Approximate values from a learned model for known or invented materials (not simulated directly)

With ML-r2SCAN with HSE06 band edges, we obtain for Zr$_{2}$Ag in contact with AlGaN$_{2}$(0001) (remark: this method failed a lab check) an electron barrier of 1.49 eV. Calculations on the junction between β-(Al$_{x}$Ga$_{1-x}$)$_{2}$O$_{3}$ (x = 0.375) and β-AlGaO$_{3}$ grown on β-Al$_{1.25}$In$_{0.5}$Ga$_{0.25}$O$_{3}$($\bar{2}$01) with an ML model of a dielectric-dependent hybrid + SOC (remark: this method failed a lab check) yield a hole barrier from the first layer into the second of 0.07 eV. Calculations on orthorhombic C$_{26}$H$_{22}$N$_{6}$ [Pnna] with ML-r2SCAN+rVV10, averaged at 300 K yield a mean hole mass of 5.8 mₑ. Calculations on the (13-4) surface of Sn(SCN)I [P1] (from the bulk band edges) with ML-HSE06 yield an ionization potential of 5.96 eV. With ML-r2SCAN with HSE06 band edges, we obtain for Vac$_\text{O}$ in rhombohedral VNb$_{3}$O$_{6}$ [R$\bar{3}$] (in the growth that favours it most) (remark: further charges may be stable) a formation energy with Fermi level in mid gap of 1.69 eV. With ML-r2SCAN+rVV10, we obtain for amorphous As19Si22Ga59 (remark: a learned potential made the glass) a Young's modulus of 77 GPa. With an ML model of a dielectric-dependent hybrid + SOC, we obtain for the junction between LaGaO$_{3}$ and NaSbO$_{3}$ grown on PbHfO$_{3}$(001) (remark: this method failed a lab check) a hole barrier from the first layer into the second of 0.40 eV. With ML-r2SCAN and r2SCAN+rVV10, we obtain for monoclinic SnS [P2$_{1}$/m] an electronic permittivity of 13.8. With ML-r2SCAN, we obtain for Ba2TiNb9GePO31 [P1, no. 1] an electronic permittivity of 4.84. With ML-HSE06, we obtain for cubic Na$_{3}$B$_{7}$O$_{12}$ [F$\bar{4}$3c] a predicted band gap of 7.07 eV. Calculations on GaSb(110)/TiN(100) with ML-r2SCAN+rVV10 (remark: this method failed a lab check) yield a work of separation of 0.71 J/m². Calculations on the junction between β-Al$_{0.5}$In$_{0.25}$Ga$_{1.25}$O$_{3}$ and β-Al$_{1.25}$In$_{0.25}$Ga$_{0.5}$O$_{3}$ grown on β-Ga$_{2}$O$_{3}$(010) with an ML model of a dielectric-dependent hybrid + SOC (remark: this method failed a lab check) yield an electron barrier from the first layer into the second of 0.52 eV. Calculations on the trigonal Rb$_{3}$GdSb$_{2}$O$_{6}$ (01$\bar{1}$4) surface [P$\bar{3}$m1] (from the bulk band edges) with ML-r2SCAN yield an ionization potential of 4.22 eV. With ML-r2SCAN+U, we obtain for YGaF6 [R-3] a hole mass of 9.7 m_e. Calculations on hexagonal Tb$_{9}$U$_{6}$Fe$_{14}$Ni$_{21}$B$_{10}$ [P6$_{3}$/mmc] with ML-PBEsol yield a resistivity at 300 K of 134 μΩ cm. With ML-r2SCAN, we obtain for indium tin zinc gallium oxide glass (Sn/(In+Sn+Zn+Ga) = 0.33, Zn/(In+Sn+Zn+Ga) = 0.21, Ga/(In+Sn+Zn+Ga) = 0.08) (remark: a learned potential made the glass) a static dielectric constant of 15.1. With ML-HSE06, we obtain for Li3CsH4 [Pmn21] a predicted band gap of 4.54 eV. With ML-r2SCAN+rVV10, we obtain for silicon sodium aluminum lanthanum oxide glass (Na/(Si+Na+Al+La) = 0.31, Al/(Si+Na+Al+La) = 0.13, La/(Si+Na+Al+La) = 0.07) (remark: a learned potential made the glass) a Young's modulus of 60 GPa. With ML-r2SCAN+D3, we obtain for Se-As-Ge-S glass (37 at.% As, 9 at.% Ge and 9 at.% S, balance Se) (remark: a learned potential made the glass) a predicted gap without tail states of 1.74 eV. Calculations on monolayer GaTe on Rh(110) with ML-r2SCAN+rVV10 with HSE06 band edges (remark: this method failed a lab check) yield an electron barrier of 0.86 eV. Calculations on tetragonal Ag$_{16}$Be$_{7}$MnGe$_{8}$S$_{32}$ [I$\bar{4}$] (temperature: 300) with ML-r2SCAN yield a mean lattice thermal conductivity with one isotope of each element at 300 K by the Boltzmann equation in r2SCAN of 0.79 W/(m K). With ML-r2SCAN, we obtain for monoclinic Sr$_{2}$AgTaO$_{6}$ [P2$_{1}$/m] a mean electron effective mass of 1.01 electron masses. Calculations on the Ce(001)/Li-terminated LiAlO$_{2}$(101) interface with ML-r2SCAN+rVV10 with HSE06 band edges yield an electron barrier of 1.25 eV. Calculations on tungsten tin oxide glass (Sn/(W+Sn) = 0.31) with ML-r2SCAN+rVV10 (remark: a learned potential made the glass) yield a density of 5.77 g/cm³.